Surrogate-model predictions

Compound & Space group & Case & Functional & Remark & Result \\
\hline
h-BN & P63/mmc & complex of a copper interstitial and an oxygen atom at an interstitial site & ML-predicted HSE06 & - & binding energy (Fermi level at the conduction band's bottom) 1.02 eV \\
HfSiO4 & I41/amd & one Na atom in an interstitial position and C on the Si sublattice on neighbouring sites & ML-HSE06 & - & pair binding energy at total charge +1 0.77 eV \\
2H-WSe2 & - & Mg substituting for W paired with a Ta atom occupying a W site & estimated HSE06 & shallow levels aren't counted & transition level below conduction band (-1/-2) 0.55 eV \\
cubic In2O3 & - & nearest-neighbour configuration of N at a site normally held by O and the Mn_i defect & ML-predicted HSE06 & - & reaction energy gain for N_O(+1) + Mn_i(+2) → N_O–Mn_i(+3) 1.21 eV \\
monoclinic ZrO2 & P21/c & Ge on Zr's site next to K on Zr's site & estimated HSE06 & - & charge-conserving binding energy for Ge_Zr(0) + K_Zr(-3) → Ge_Zr–K_Zr(-3) 0.91 eV \\
tungstenite (WS2) & P63/mmc & Si_W-Si_W pair & estimated HSE06 & - & binding energy (positive if they attract) (Si_W(-1) + Si_W(-1) → Si_W–Si_W(-2)) 0.14 eV \\
TiO2 & I41/amd & interstitial Pd diffusion, anatase, charge 0 & estimated r2SCAN & - & migration barrier 0.92 eV \\
α-quartz SiO2 & - & one Cu atom in an interstitial position in the first coordination shell of the Si vacancy & surrogate HSE06 & - & binding energy with the Fermi level at the conduction band's bottom 1.54 eV \\
wurtzite AlN & - & nearest-neighbour pair of Sb on the Al sublattice and one C atom in an interstitial position & ML-estimated HSE06 & shallow levels aren't counted & +1/0 level relative to the VBM 2.36 eV \\
bulk 2H-MoS2 & - & Al on Mo's site next to Cl on S's site & surrogate HSE06 & shallow levels aren't counted & ε(0/-1) − E_V 0.03 eV \\
alpha-Ge & - & Ge vacancy and a single Te atom replacing Ge side by side & surrogate HSE06 & shallow levels aren't counted & charge transition level (+1/0) below the conduction band minimum 0.73 eV \\
HfZrO4 & Pc & Sr in place of one Hf atom beside Al in place of one Hf atom, an ordered alloy & estimated HSE06 & - & association energy for Al_Hf(0) + Sr_Hf(0) → Al_Hf–Sr_Hf(0) 1.42 eV \\
wurtzite GaN & P63mc & vacant gallium site beside the gallium vacancy & ML-predicted HSE06 & - & reaction energy gain for v_Ga(0) + v_Ga(+1) → v_Ga–v_Ga(+1) 1 eV \\
C & Fd-3m & B on C's site next to Cl on C's site & surrogate HSE06 & - & complex binding energy, B_C(-1) + Cl_C(+1) → B_C–Cl_C(0) 2.27 eV \\
LiTaO3 & - & interstitially diffusing Ni carrying total charge +1, rhombohedral & ML-estimated r2SCAN & - & migration enthalpy 1.24 eV \\
α-Al2O3 & - & Ta on Al's site next to interstitial Al & ML-HSE06 & - & binding energy (positive if they attract) (Ta_Al(+1) + Al_i(+3) → Ta_Al–Al_i(+4)) -0.89 eV \\